Machine-learning estimates, not calculations

| formula | theory | work of interfacial separation [J/m2] |
|---|---|---|
| HfC(100) [Fm-3m] covered by Cu(111) [Fm-3m] | ML-predicted r2SCAN+rVV10 | 2.39 |